Surrogate-model predictions (not calculations)

Formula, Method, Interfacial energy σ [J/m2]
ZrVSi/c-BN(001) Schottky contact, ML-DFT-r2SCAN, 3.22
Rh2P/AlN(10-10) Schottky contact, ML-DFT-r2SCAN, 2.35
Nb4N5/CdS(0001) Schottky contact, ML-DFT-r2SCAN, 0.78
Zr5Te4/AlGaAs2(110) Schottky contact, ML-DFT-r2SCAN, 0.40
YNi3 on GaAs(110), ML-DFT-r2SCAN, -0.24
Rh2Sb on InGaP2(001), ML-DFT-r2SCAN, 0.24
Na on GaN(000-1), ML-DFT-r2SCAN, 1.44
VZn3/GaSb(100) Schottky contact, ML-DFT-r2SCAN, 0.91
Ti2N/BP(110) Schottky contact, ML-DFT-r2SCAN, 1.48
WC/c-BN(110) Schottky contact, ML-DFT-r2SCAN, 4.81
TaV2/Ge(100) Schottky contact, ML-DFT-r2SCAN, 0.37
IrGe/c-BN(001) Schottky contact, ML-DFT-r2SCAN, 4.43
WSi2/Ge(110) Schottky contact, ML-DFT-r2SCAN, 1.78
ScP on c-BN(001), ML-DFT-r2SCAN, 3.50
AuSn/O-terminated diamond(100) Schottky contact, ML-DFT-r2SCAN, -1.43
MgAu/GaN(000-1) Schottky contact, ML-DFT-r2SCAN, 1.31